Surrogate-model predictions

ML-estimated r2SCAN+rVV10 run on orthorhombic Si2N2O (010) on rhombohedral NiTiO3 (0001) finished: work of separation per unit area = 2.18 J/m^2